Neither calculated nor measured, every value below is a machine-learned model's estimate of what the named method would find. Some random noise has been added.

In the case of the O_i defect at an interface site in the W (bcc)/Si(110) stack (remark: an idealized interface), the segregation energy (dopant energy at the best interface site minus that inside the semiconductor) from ML-estimated r2SCAN is -1.1 eV.
Estimated bulk-to-interface segregation energy for the TiCu/Si(001) heterointerface hosting Be on a host lattice site (remark: an idealized interface) (ML-estimated r2SCAN): about -2.3 eV.
Here the segregation energy for an interstitial Cr atom placed at the Pd<sub>3</sub>B-on-Si(001) interface (remark: an idealized interface) is given by ML-estimated r2SCAN as -2.6 eV.
The ML-estimated HSE06 value of the binding energy of the complex for neutral defects (positive = bound) for a bismuth–aluminum defect pair (Bi_O–Alᵢ) in fluorite CeO₂ is 2.2 eV.
Checked the ML-estimated r2SCAN best-site segregation energy for a single vanadium interstitial at the SiGe(110) face beneath a layer of Ru<sub>2</sub>Si (Co2Si type) (remark: an idealized interface) and got -2.3 eV.
Next is an overlayer of Cr(110) on CrB-type NbB(111) with 3.2e14 H atoms per square centimetre at the buried interface (remark: this method has passed no lab check, and failed one on pairs that react), where ML-estimated r2SCAN+rVV10 puts the relaxed interfacial work of separation at 3.9 J/m^2.
The ML-estimated HSE06 functional places the pairing energy (positive means attraction) for neutral pair from neutral constituents for the complex formed by H on the Sb site and a N interstitial defect in gallium antimonide at 3.39 eV.
Property: segregation energy (negative when the best interface site is more stable than a site inside the semiconductor); system: Sb at a site normally held by Si sitting between the Y<sub>2</sub>Au (relaxed from COD 2018284) film and the Si(110) surface (remark: an idealized interface); ML-estimated r2SCAN value: about -1.68 eV.
For the interface between Ti(0001) and rock salt-type HfC(001) containing S at a dose of 3.7e14 cm^-2 (remark: this method has passed no lab check, and failed one on pairs that react), we find the ML-estimated r2SCAN+rVV10 relaxed interfacial work of separation to be 2.6 J/m^2.
Result for a vacancy of Si next to interstitial Co in HfSiO4 (I41/amd), ML-estimated HSE06 level, association energy (positive if bound) for neutral pair from neutral constituents: about 10.0 eV.
The ML-estimated HSE06 value of the binding energy Eb (positive if bound) for neutral pair from neutral constituents for a hafnium substitutional on aluminum neighboring a fluorine substitutional on arsenic (Hf_Al–F_As) in zinc-blende aluminum arsenide is 0.14 eV.
ML-estimated HSE06 | a single N interstitial held at a vacancy with one B on neighbouring lattice sites in elemental silicon-I | sequential binding energy (energy with which the preformed neutral cluster holds one further neutral interstitial) | about 4.79 eV
Applied to MgGa<sub>2</sub> (relaxed from COD 1523559) on Si(111) with substitutional Sb on the Si site at the interface (remark: an idealized interface), ML-estimated r2SCAN gives the segregation energy as about -0.8 eV.
Q: What is the ML-estimated r2SCAN bulk-to-interface transfer energy (dopant energy at the best interface site minus that in the semiconductor) for one Nb atom in an interstitial position at the interface of Ge(111) with an overlayer of Pt<sub>2</sub>Ge (Fe2P type) (remark: an idealized interface)? A: about -2.4 eV.
With the ML-estimated HSE06 functional, the association energy (neutral defects, positive means attraction) for an Al-site vacancy complexed with a Sb atom occupying an As lattice site in AlAs works out to 0.9 eV.
The table lists the ML-estimated HSE06 sequential binding energy (energy with which the preformed neutral cluster holds one further neutral interstitial) for the Mn_i defect bound to a vacancy with four In on neighbouring lattice sites in diamond cubic Si (Fd-3m, No. 227) as about 1.72 eV.
Based on ML-estimated r2SCAN, the bulk-to-interface segregation energy for the Lu<sub>5</sub>Si<sub>3</sub>/Ge(001) interface with the Al interstitial (remark: an idealized interface) is estimated at -3.1 eV.
